## K₂BaSnTe₄ [I4̄2m], (101) surface, from the bulk band edges
ML-DFT-r2SCAN results
VBM depth below vacuum: 4.26 eV

## Sr₃Ga₂ZrO₈ [P3̄m1], (101̄8) surface, from the bulk band edges
ML-DFT-HSE06 results
VBM depth below vacuum: 5.91 eV

## BaCaMgNAs [Cmc2₁], (110) surface, from the bulk band edges
ML-r2SCAN+rVV10 results
VBM depth below vacuum: 2.56 eV

## AgZn₂GaS₄ [I4̄2m], (101) surface, from the bulk band edges
ML-DFT-HSE06 results
VBM depth below vacuum: 6.51 eV

## ordered Ge₀.₅Si₀.₅N [Pna2₁], (100) surface, from the bulk band edges
ML-DFT-r2SCAN results
VBM depth below vacuum: 5.52 eV

## BaTi(BO₃)₂ [R3̄], (011̄2) surface, from the bulk band edges
ML-DFT-r2SCAN results
VBM depth below vacuum: 7.21 eV

## Sr₂MgHfS₅ [P2₁], (101̄) surface, from the bulk band edges
ML-DFT-r2SCAN results
VBM depth below vacuum: 5.51 eV

## TlPb₂Br₅ [I4/mcm], (112) surface, from the bulk band edges
ML-r2SCAN+rVV10 results
VBM depth below vacuum: 6.59 eV

## PbCd2HfO6 [R3], (10-14) surface, from the bulk band edges
ML-DFT-HSE06 results
VBM depth below vacuum: 7.77 eV

## BiMg₂InO₆ [R3], (022̄1) surface, from the bulk band edges
ML-DFT-r2SCAN results
VBM depth below vacuum: 7.11 eV

## Mg₂ZnSi₂O₇ [C2/m], (010) surface, from the bulk band edges
ML-DFT-r2SCAN results
VBM depth below vacuum: 6.86 eV

## KAlBi [P21/c], (11-1) surface, from the bulk band edges
ML-r2SCAN+rVV10 results
VBM depth below vacuum: 3.31 eV

## BaS₂O₇ [P1̄], (011̄) surface, from the bulk band edges
ML-DFT-HSE06 results
VBM depth below vacuum: 9.29 eV

## C₂H₁₀CdBr₄N₂ [P2₁/c], (010) surface, from the bulk band edges
ML-r2SCAN+rVV10 results
VBM depth below vacuum: 6.77 eV

## NaSbOF₄ [C2/c], (110) surface, from the bulk band edges
ML-DFT-HSE06 results
VBM depth below vacuum: 9.98 eV

## Tl2MoSe4 [C2], (111) surface, from the bulk band edges
ML-DFT-HSE06 results
VBM depth below vacuum: 5.44 eV